A fitted model's guesses for known or invented materials (not first-principles results).

RhOs₃Bi₃Cu₂Hf₆ (space group Cm) was studied in ML-DFT (r2SCAN), where its ΔEf equals -0.43 eV per atom.